Machine-learning estimates, not calculations

## ferroelectric orthorhombic hafnium dioxide, strontium-molybdenum pair (Sr_Hf–Mo_Hf)
ML-HSE06 results
remark: shallow levels aren't counted
(−1/−2) CTL above the VBM: 3.63 eV